Estimates for ideal, clean interfaces

estimated r2SCAN+rVV10 run on cubic CoSi(110)/cubic ThN(110) finished: ideal work of separation = 2.5 J/m2
estimated r2SCAN+rVV10 run on trigonal CaZn2As2(10-11)/wurtzite-stannite Cu2CdSiS4(010) finished: ideal work of separation = 0.5 J/m2
estimated r2SCAN+rVV10 run on tetragonal NbPd3(001)/hexagonal ZrB2(0001) finished: ideal work of separation = 5.4 J/m2
estimated r2SCAN+rVV10 run on hexagonal Pt2B(0001)/cubic BaNbO3(100) finished: ideal work of separation = 2.1 J/m2